Estimates, from a fitted model

// Mg2ZnO4: ML-estimated incompressibility is 173 GPa

// Pb0.8Cd0.2Te: ML-estimated linear coefficient of thermal expansion is 21 10⁻⁶/K

// Sc4Mn6In6S21: ML-estimated direct band gap is 1.49 eV

// RhSeCl: ML-estimated incompressibility is 64 GPa